Compound  Symmetry  System  Method  Remark  Result
tavorite-type vanadium fluorophosphate  -  -  ML-r2SCAN+U  -  lead of parallel spins over the best other order 0 meV per magnetic atom
C12H12PdN2O6P  C2/c  -  ML-r2SCAN+rVV10  -  elastic constant (C11) 31 GPa
LaCsS2  R-3m  -  ML-r2SCAN+rVV10  -  elastic constant (C13) 26 GPa
LaTeBr  P63mc  -  ML-r2SCAN shifted to the HSE06 gap with spin–orbit coupling  -  refractive index at 589 nm 2.7
RhZr4Ti3  P4/mmm  -  ML-DFT-r2SCAN  -  daylight through a 10 nm film 25 %
LaZnNi3B  P6/mmm  -  ML-DFT-r2SCAN  -  hydrostatic bulk modulus 139 GPa
Ni3Ga2As4O12  P1  -  ML-r2SCAN shifted to the HSE06 gap  -  efficiency of an ideal solar cell 0.5 μm thick by direct absorption 0 %
Pt7IrMoHg12Ag  I-4m2  -  ML-DFT-r2SCAN  -  predicted band gap with spin-orbit coupling 0.0 eV
PdIrLa2Sb4  Amm2  -  ML-DFT-r2SCAN  -  absorption of a small sphere in water (400 to 700 nm) 16 μm²/μm³
TePt7Nb2  I4/mmm  -  ML-DFT-r2SCAN  -  hydrostatic bulk modulus 172 GPa
Ti5Cd15F4  Pm  -  ML-DFT-r2SCAN  -  reflectance (633 nm) 56 %
MgZnGaFe2SnPt2  I-4  -  ML-DFT-r2SCAN  -  interband ε2 (2 eV) 19
ordered Hf0.75Ti0.25Sb0.5P0.5  P3m1  -  ML-DFT-r2SCAN  -  hydrostatic bulk modulus 126 GPa
Ge12H12HgO6  C2/c  -  ML-r2SCAN with spin–orbit coupling  -  r2SCAN gap with the coupling 2.2 eV
C10H7NS  P-1  -  ML-DFT-r2SCAN  -  vibrational free energy (100 K) 202 meV/atom
CoNiSb  P63mc  -  ML-DFT-r2SCAN  -  largest spin moment within a sphere 1.6 μB
Ta2In2SrO9  I4/mmm  -  ML-r2SCAN shifted to the HSE06 gap with spin–orbit coupling  -  refractive index at 589 nm 2.1
Ru5Ta2Ge  Pbam  -  ML-DFT-r2SCAN  -  interband ε2 (3 eV) 33
GaAgY  Imm2  -  ML-DFT-r2SCAN  -  lowest plasma frequency 3.0 eV
Gd3CTe2  Immm  -  ML-r2SCAN+rVV10  -  absorption of a small sphere in water (400 to 700 nm) 10 μm²/μm³
Pu2Cs3Br9  P1  -  ML-r2SCAN+U+rVV10  -  Curie Weiss temperature -3 K
Ra4SiP4  P-43n  at a temperature of 300 K  ML-r2SCAN+rVV10  -  median speed (heat carriers) 1.7 km/s
NiVZr  Amm2  -  ML-DFT-r2SCAN  -  unscreened plasma energy of free electrons 2.0 eV
AlNi4Sr3  R-3m  -  ML-DFT-r2SCAN  -  predicted band gap with spin-orbit coupling 0.0 eV
GeC (germanium carbide)  Cm  -  ML-DFT-r2SCAN  -  predicted least direct gap 2.0 eV
CuMnBi4Se8  F-43m  -  ML-DFT-r2SCAN  -  Debye temperature of the mean phonon frequency 208 K
Ca2SeF2  I4/mmm  -  ML-DFT-r2SCAN  -  distance to the next conduction band 0.7 eV
CrTi3O  Pm-3m  -  ML-DFT-r2SCAN  -  absorption of a small sphere in water (700 to 1350 nm) 4.6 μm²/μm³
Mn4CoRu  P2/m  -  ML-DFT-r2SCAN  -  sunlight absorbed by an opaque piece 40 %
non-crystalline Fe64Nb9Zr8P19 (at.%)  -  -  ML-DFT-r2SCAN  a learned potential made the glass  mean bond length 2.65 Å
InAuDy  P-62m  -  ML-DFT-r2SCAN  -  reflectance (550 nm) 53 %
CuVTaHf  P-3m1  -  ML-DFT-r2SCAN  -  states at Fermi level 0.8 per eV per atom